Within ML-r2SCAN+rVV10, 1L-HfS2/Ni(100) is found to have a work per unit area to rigidly separate the interface of 1.76 J/m².

C6Co4CuLaSc (I-4m2) was studied in ML-DFT (r2SCAN), where its bulk modulus B equals 194 GPa.

A Sb dopant on a Sn site (SbSn) in S2Sn (R-3m) was studied in ML-hybrid DFT (HSE06) (remark: further charges may be stable), where its (+1/0) defect level above the top of the valence band equals 1.48 eV.

K2ZnTeSe (Cc) was studied in ML-DFT (r2SCAN), where its r2SCAN high-frequency relative permittivity equals 4.47.

RbNp2SbS8 (Cm) was studied in ML-DFT (r2SCAN), where its r2SCAN high-frequency relative permittivity equals 7.20.

Within ML-DFT (r2SCAN), Ca9Y4Mg3N4O12 (P4/mmm) is found to have an elastic shear modulus of 89 GPa.

a cubic Li2S(111)/cubic CaO(100) junction was studied in ML-r2SCAN+rVV10 with HSE06 band edges, where its valence band lineup (film measured from the substrate) equals 0.44 eV.

Si0.3125Ge0.6875/Si0.59375Ge0.40625 on Si(001) was studied in ML-HSE06 with spin–orbit coupling (remark: this method failed a lab check), where its valence band lineup (first layer measured from the second layer) equals 0.30 eV.